Surrogate-model predictions

formula & space group & system & method & remark & result \\
\hline
monoclinic HfO2 & P21/c & first-neighbour pair formed by a single Li atom replacing Hf and a single Cu interstitial & ML-estimated HSE06 & shallow levels aren't counted & -1/-2 charge-state transition energy above the VBM 3.4 eV \\
crystalline InGaZnO4, with Ga and Zn ordered in rows & - & Sn substituting for In with Ca substituting for In as its nearest neighbour & estimated HSE06 & shallow levels aren't counted & +1/0 level relative to the VBM 0.14 eV \\
β-Ga2O3 & - & Y_Ga-O_i complex & ML-HSE06 & shallow levels aren't counted & energy of the +2/+1 transition above the valence band top 0.6 eV \\
silicon & - & Sb occupying one Si site paired with a single Co interstitial at nearest-neighbour distance & surrogate HSE06 & shallow levels aren't counted & energy of the +1/0 transition above the valence band top 0.98 eV \\
GaSb-I & - & Ti on Ga's site next to a vacancy of Sb & surrogate HSE06 & shallow levels aren't counted & position of the 0/-1 level above the VBM 0.6 eV \\
zircon-type HfSiO4 & - & Ta on Hf's site next to interstitial Be & ML-predicted HSE06 & shallow levels aren't counted & ε(+1/0) referenced to the valence band edge 4.93 eV \\
BN & F-43m & Mg on the B site paired with a vacancy on the N site & ML-HSE06 & shallow levels aren't counted & (+2/+1) level measured from the valence band maximum 1.12 eV \\
baddeleyite (ZrO2) & - & Lu_Zr substitutional defect with Cr at an interstitial site as its nearest neighbour & ML-estimated HSE06 & shallow levels aren't counted & ε(+2/+1) above the valence band maximum 2.14 eV \\
antiferrodistortive SrTiO3 & - & nearest-neighbor pair of interstitial Mn and interstitial Li & surrogate HSE06 & shallow levels aren't counted & position of the +2/+1 level above the VBM 2.74 eV \\
rhombohedral LaAlO3 & - & single Cr interstitial next to the Se_O substitutional defect & ML-HSE06 & shallow levels aren't counted & position of the 0/-1 level above the VBM 5.07 eV \\
wurtzite GaN & - & K_Ga-S_N pair & estimated HSE06 & shallow levels aren't counted & transition level above valence band (0/-1) 1.04 eV \\
alpha-quartz SiO2 & - & Sc on Si's site next to interstitial Li & ML-estimated HSE06 & shallow levels aren't counted & transition level above valence band (0/-2) 7.45 eV \\
quartz-type GeO2 & - & Sc occupying one Ge site adjacent to Ga substituting for Ge & estimated HSE06 & shallow levels aren't counted & ε(-1/-2) − E_V 3.06 eV \\
HfZrO4 & Pc & nearest-neighbour configuration of the K-on-Zr substitution and the Li_Hf substitutional defect, an ordered alloy & surrogate HSE06 & shallow levels aren't counted & energy of the -2/-4 transition above the valence band top 2.04 eV \\
wurtzite AlN & - & As on N's site next to Sb on Al's site & estimated HSE06 & shallow levels aren't counted & ε(+4/+2) above the valence band maximum 0.03 eV \\
rutile SnO2 & - & Ca_Sn-Sb_Sn complex & ML-predicted HSE06 & shallow levels aren't counted & (+1/0) level measured from the valence band maximum 0.49 eV \\
zinc-blende GaAs & F-43m & Si substituting for As next to interstitial Ni & ML-HSE06 & shallow levels aren't counted & +1/0 level relative to the VBM 0.38 eV \\
zircon, ZrSiO4 & - & Ca_Zr-Zn_Zr pair & ML-estimated HSE06 & shallow levels aren't counted & ε(0/-1) referenced to the valence band edge 0.9 eV \\
4H-SiC & - & Cl atom occupying a C site paired with an extra, interstitial Ni atom & ML-estimated HSE06 & shallow levels aren't counted & ε(0/-1) above the valence band maximum 2.78 eV \\
In0.5Ga0.5As, with In and Ga in alternate (001) planes (the real alloy is mostly random) & - & W on In's site next to a vacancy of In & ML-HSE06 & shallow levels aren't counted & location of ε(+1/0) above the valence band edge 0.4 eV \\
θ-Al2O3 & C2/m & complex of a Hf atom occupying an Al site and Sb in place of one Al atom & estimated HSE06 & shallow levels aren't counted & ε(-2/-3) referenced to the valence band edge 6.55 eV \\
bulk 2H-WSe2 & - & nearest-neighbor pair of Ge at a W site and F on the Se site & surrogate HSE06 & shallow levels aren't counted & position of the 0/-1 level above the VBM 0.21 eV \\
wurtzite BeO & P63mc & interstitial K adjacent to Te occupying one O site & ML-predicted HSE06 & shallow levels aren't counted & -1/-3 thermodynamic level (from VBM) 9.48 eV \\
A-type La2O3 & - & Sc occupying one La site adjacent to the Sc-on-La substitution & ML-estimated HSE06 & shallow levels aren't counted & position of the +1/0 level above the VBM 0.63 eV \\
fluorite CaF2 & - & substitutional Cl on the F sublattice next to a C interstitial & surrogate HSE06 & shallow levels aren't counted & transition level for +1/0 relative to the VBM 4.84 eV \\
molybdenite (MoS2) & P63/mmc & nearest-neighbor pair of a W_Mo substitution and Al on the Mo site & ML-predicted HSE06 & shallow levels aren't counted & thermodynamic charge transition level (-1/-2) from the valence band 0.51 eV \\
MgO & Fm-3m & C on O's site next to Ge on Mg's site & estimated HSE06 & shallow levels aren't counted & +2/+1 level relative to the VBM 2.04 eV \\
c-In2O3 & - & Cd on In's site next to Sc on In's site & ML-predicted HSE06 & shallow levels aren't counted & thermodynamic charge transition level (+1/0) from the valence band 0.54 eV \\
cuprite Cu2O & - & P on Cu's site next to Ti on Cu's site & surrogate HSE06 & shallow levels aren't counted & ε(+2/+1) − E_V 0.45 eV \\
cubic Y2O3 & Ia-3 & 1NN complex of a single Si atom replacing O with the La_Y substitutional defect & ML-estimated HSE06 & shallow levels aren't counted & transition level for +4/+2 relative to the VBM 2.58 eV \\
C & Fd-3m & complex of silicon in place of one carbon atom and titanium replacing a carbon atom & estimated HSE06 & shallow levels aren't counted & ε(0/-1) − E_V 4.36 eV \\
cubic Sc2O3 & - & complex of the Ba_Sc substitutional defect and substitutional Cl on the O site at nearest-neighbour separation & ML-estimated HSE06 & shallow levels aren't counted & ε(+4/+2) referenced to the valence band edge 0.35 eV \\